Surrogate-model predictions

{"formula": "4H-SiC", "case": "Si substituting for C beside Au replacing a Si atom", "xc": "surrogate HSE06", "binding energy (positive if they attract) (Au_Si(0) + Si_C(0) → Au_Si–Si_C(0)) [eV]": 1.68}
{"formula": "monoclinic HfO2", "case": "Si on Hf's site next to interstitial Li", "xc": "estimated HSE06", "association energy for Si_Hf(-1) + Li_i(+1) → Si_Hf–Li_i(0) [eV]": 1.08}
{"formula": "silicon", "case": "Mg on Si's site next to interstitial K", "xc": "ML-HSE06", "E_B (neutral) [eV]": 1.61}